Estimated by a model fitted to DFT

We ran ML-predicted r2SCAN+rVV10 on CuSe$_2$ (010) [Pnnm] covered by NiGe (001) [Pnma] and found that its separation work is 1.3 J/m².
We ran ML-predicted r2SCAN+rVV10 on AgAuF$_4$ (100) [I4/mcm] covered by K$_2$MgH$_4$ (001) [I4/mmm] and found that its separation work is 0.8 J/m².
We ran ML-predicted r2SCAN+rVV10 on GaN (110) [F$\bar{4}$3m] covered by SmRh (110) [Pm$\bar{3}$m] (remark: this method failed a lab check: work of separation) and found that its separation work is 2.5 J/m².
When CoSi (100) [P2$_1$3] covered by Mo$_2$B (101) [I4/mcm] is calculated with ML-predicted r2SCAN+rVV10, the separation work is 4.4 J/m².